Estimated by a model fitted to DFT

When TiO2(110) (rutile structure) with a Pb(111) overlayer is calculated with estimated r2SCAN+rVV10 (remark: this method failed a lab check: a work of adhesion's change between two substrates), the work of separation is 0.73 J m⁻².
We ran estimated r2SCAN+rVV10 on Fm-3m Th(100) on F-43m TiCoSb(100) (remark: this method failed a lab check: work of separation) and found that its work of separation is 2.52 J m⁻².
When a cubic La(111)/CsCl-type PrCd(111) junction is calculated with estimated r2SCAN+rVV10, the work of separation is 1.76 J m⁻².
When a TaN(10-10) (P-62m)/tetragonal HfH2(112) junction is calculated with estimated r2SCAN+rVV10, the work of separation is 3.21 J m⁻².